ML estimates for possibly hypothetical materials (not first-principles results):

Formula; Symmetry; Case; Theory; Valence band maximum below the vacuum level [eV]
orthorhombic K2VO2Br3(012) slab; #62; from the bulk band edges; ML-r2SCAN meta-GGA; 6.78
triclinic BaCrSi4O10(11-1) slab; #1; from the bulk band edges; ML-r2SCAN meta-GGA; 4.86
orthorhombic dipotassium selenate(110) slab; #70; from the bulk band edges; ML-HSE06 hybrid DFT; 8.10
monoclinic Cd2GeSe4(100) slab; #12; from the bulk band edges; ML-HSE06 hybrid DFT; 6.07